# A fitted model's guesses for real and hypothetical materials

ML-r2SCAN gives La<sub>2</sub>C<sub>2</sub>Cl [C2/c] a bulk resistivity at room temperature of 85 micro-ohm cm.

ML-r2SCAN predicts that Pt<sub>9</sub>LiSe<sub>8</sub> [Pnnm] has a bulk resistivity at room temperature of 42.7 micro-ohm cm.

ML-r2SCAN gives Cu<sub>4</sub>HfSi<sub>2</sub> [P4<sub>2</sub>/mnm] a bulk resistivity at room temperature of 20.8 micro-ohm cm.

ML-r2SCAN gives RhNiSi<sub>2</sub> [I4/m] a bulk resistivity at room temperature of 27.6 micro-ohm cm.

ML-r2SCAN predicts that Mg3Sc4ZnIr8 [P4/mmm] has a bulk resistivity at room temperature of 4.9 micro-ohm cm.

ML-PBEsol predicts that Cu<sub>2</sub>La<sub>3</sub> [I4/mmm] has a bulk resistivity at room temperature of 63 micro-ohm cm.

ML-r2SCAN predicts that Sc5C4N [R-3m] has a bulk resistivity at room temperature of 33.8 micro-ohm cm.

ML-PBEsol with spin–orbit coupling predicts that ZrPt3 [Pm-3m] has a bulk resistivity at room temperature of 12.6 micro-ohm cm.